Estimated by a model fitted to DFT

Formula & Functional & Remark & W$_{sep}$ [J/m²] \\
\hline
hexagonal Re(0001) with a hexagonal Sr(10$\bar{1}$0) overlayer & ML-estimated r2SCAN+rVV10 & - & 2.26 \\
scheelite-type SrZnF$_{4}$(112) with a cubic Si(111) overlayer & ML-estimated r2SCAN+rVV10 & - & 1.57 \\
tetragonal BiOF(001) with a monoclinic TaTe$_{2}$(20$\bar{1}$) overlayer & ML-estimated r2SCAN+rVV10 & this method failed a lab check: work of separation & 0.3 \\
cubic YSb(100) with an orthorhombic Ag$_{3}$Sn(001) overlayer & ML-estimated r2SCAN+rVV10 & - & 1 \\
kesterite Cu$_{2}$ZnSnS$_{4}$(100) with a cubic Ba$_{3}$SnO(100) overlayer & ML-estimated r2SCAN+rVV10 & this method failed a lab check: work of separation & 2.19 \\
hexagonal Zn(0001) with a Pu2C3-type Y$_{2}$C$_{3}$(110) overlayer & ML-estimated r2SCAN+rVV10 & - & 1.81 \\
tetragonal CoPt(001) with a MAX-phase Ti$_{2}$GaN(10$\bar{1}$0) overlayer & ML-estimated r2SCAN+rVV10 & - & 2.96 \\
I41/amd Mo2N(001) on I4/mcm CuAl2(211) & ML-estimated r2SCAN+rVV10 & - & 2.81 \\